According to ML-DFT (r2SCAN), Ni17AgSn4Se4 (space group P4mm, No. 99) has a predicted E_gap of 0.00 eV. At the ML-HSE06 + spin-orbit coupling level, the AlGaP (81.25% Al)–Ge heterointerface on a (001) GaAs substrate (remark: this method failed a lab check) shows a valence-band edge of Al0.8125Ga0.1875P above that of Ge of -1.41 eV. According to ML-r2SCAN+rVV10, a-Ge15Sb28Si18Te39 (remark: a learned potential made the glass) has an E_form of 0.08 eV/atom. At the ML-r2SCAN+rVV10 level, the LaCdAsSe (110) surface (space group Pmmn, No. 59) shows an ionization potential (IP) of 4.79 eV.